# ML estimates for known or invented materials (not first-principles results)

[ML-r2SCAN+U shifted to the HSE06 gap] MgBF5 (space group C2/c): ideal PCE at 0.5 μm absorber thickness (direct transitions only) = 0.0 %